Rough figures, taken from calculations and perturbed at random

wurtzite ZnO in P63mc, N atom occupying an O site beside Ag replacing a Zn atom
functional: approximate HSE06
binding energy with the Fermi level at the conduction band's bottom: -0.47 eV

zinc-blende GaAs in F-43m, gallium vacancy beside a selenium atom occupying an arsenic site
functional: approximate HSE06
remark: v_Ga can rearrange into a lower defect
pair binding energy for a Fermi level at the conduction band's bottom: 1 eV

m-HfO2, Si on Hf's site next to Sr on Hf's site
functional: approximate HSE06
remark: some electrons of Si_Hf–Sr_Hf(-4) may be the host's own; some electrons of Si_Hf(-2) may be the host's own
pair binding energy (Si_Hf(-2) + Sr_Hf(-2) → Si_Hf–Sr_Hf(-4)): -0.26 eV

tetragonal SrTiO3, nearest-neighbor pair of an O vacancy and a vacancy on the O site
functional: approximate HSE06
remark: sensitive to the host's soft mode; the perfect host can distort, which the reference lacks; v_O–v_O(+4) may not be converged
binding energy in the neutral charge state: -0.1 eV

monoclinic ZrO2, silicon on the zirconium site next to tantalum substituting for zirconium
functional: approximate HSE06
remark: some electrons of Si_Zr–Ta_Zr(-2) may be the host's own; some electrons of Si_Zr(-2) may be the host's own
pair binding energy at total charge -2: 0.31 eV

zinc-blende InP in F-43m, nearest-neighbor pair of N replacing a P atom and Be at an In site
functional: approximate HSE06
binding energy for Be_In(-1) + N_P(0) + 3 h⁺ → Be_In–N_P(+2): 0.3 eV

CuAu-I ordered InGaAs2 in P-4m2, S on As's site next to a vacancy of In, an ordered alloy
functional: approximate HSE06
remark: v_In can rearrange into a lower defect
charge-conserving binding energy for S_As(+1) + v_In(-2) + e⁻ → S_As–v_In(-2): 1.01 eV

bixbyite In2O3, nearest-neighbor pair of Hf in place of one In atom and a Ge_In substitution
functional: approximate HSE06
binding energy of the complex formed via Ge_In(+1) + Hf_In(+1) → Ge_In–Hf_In(+2): -0.26 eV

4H-SiC, phosphorus substituting for silicon next to scandium in place of one silicon atom
functional: approximate HSE06
binding energy (positive if they attract) (P_Si(+1) + Sc_Si(0) → P_Si–Sc_Si(+1)): 0.36 eV

bulk 2H-MoS2, C on the S sublattice and a single Ta atom replacing Mo side by side
functional: approximate HSE06
fixed-charge binding energy (q = -1): -0.45 eV

α-quartz SiO2 in P3221, 1NN complex of the S-on-O substitution with an extra H atom between lattice sites
functional: approximate HSE06
pair binding energy (S_O(0) + H_i(-1) → S_O–H_i(-1)): 0.72 eV

rhombohedral LaAlO3, N_O-V_O pair
functional: approximate HSE06
defect-pair binding energy for N_O(0) + v_O(+2) → N_O–v_O(+2): 0.31 eV

Hf0.5Zr0.5O2 in hafnia's polar orthorhombic form, with Hf and Zr in alternate (001) planes, nearest-neighbor pair of a La_Hf substitution and Al substituting for Zr
functional: approximate HSE06
pair binding energy for a Fermi level at mid-gap: 0.22 eV

bulk 2H-WS2, Nb_W-H_i complex
functional: approximate HSE06
binding energy (positive if they attract) (Fermi level at the valence band's top): 0.84 eV

MgO in Fm-3m, Li_Mg-Sc_Mg complex
functional: approximate HSE06
binding energy (positive if they attract) (Li_Mg(0) + Sc_Mg(+1) → Li_Mg–Sc_Mg(+1)): 0.33 eV

α-Al2O3, single N atom replacing O and an extra H atom between lattice sites on neighbouring sites
functional: approximate HSE06
stabilization energy of the pair in N_O(-1) + H_i(+1) → N_O–H_i(0): 2.97 eV

zinc-blende SiGe, first-neighbour pair formed by As occupying one Si site and a vacant Ge site, an ordered alloy
functional: approximate HSE06
remark: As_Si–v_Ge(0) can rearrange into a lower defect; v_Ge(-1) can rearrange into a lower defect
energy gain upon As_Si(+1) + v_Ge(-1) → As_Si–v_Ge(0): 1.26 eV

diamond cubic Si in Fd-3m, interstitial Li next to interstitial O
functional: approximate HSE06
E_B (neutral): 0.17 eV

wurtzite GaN in P63mc, vacancy on the Ga sublattice as a nearest neighbour of substitutional Be on the Ga site
functional: approximate HSE06
remark: Be_Ga–v_Ga(0) can rearrange into a lower defect; Be_Ga–v_Ga can rearrange into a lower defect
energy lowering upon pairing, Be_Ga(-1) + v_Ga(+1) → Be_Ga–v_Ga(0): 0.75 eV

zinc-blende ZnSe, Cl-on-Se substitution next to Al on the Zn sublattice
functional: approximate HSE06
remark: the host may rearrange around Al_Zn–Cl_Se(0)
binding energy for all-neutral constituents: 0.67 eV

2H-AlN, nearest-neighbor pair of Ge substituting for Al and substitutional Ge on the Al sublattice
functional: approximate HSE06
Fermi-level-dependent binding energy at mid-gap: -0.41 eV

hexagonal La2O3, germanium atom occupying a lanthanum site paired with substitutional nitrogen on the oxygen sublattice
functional: approximate HSE06
remark: some electrons of Ge_La–N_O(-4) may be the host's own
binding energy for Ge_La(-3) + N_O(-1) → Ge_La–N_O(-4): 0.69 eV

crystalline InGaZnO4, with Ga and Zn ordered in rows, single Hf atom replacing In and a single Sn atom replacing In on neighbouring sites
functional: approximate HSE06
neutral binding energy: 0.52 eV

2H-WSe2, complex of Ta at a site normally held by W and an interstitial H atom at nearest-neighbour separation
functional: approximate HSE06
binding energy of the pair in charge state 0: 0.41 eV

β-Ga2O3, nearest-neighbour pair of one Ca atom in place of a host Ga atom and a single Al atom replacing Ga
functional: approximate HSE06
energy lowering upon pairing, Al_Ga(0) + Ca_Ga(-1) → Al_Ga–Ca_Ga(-1): 0.09 eV

diamond (C), S substituting for C immediately neighbouring the P_C substitutional defect
functional: approximate HSE06
binding energy, neutral complex from neutral partners: 0.28 eV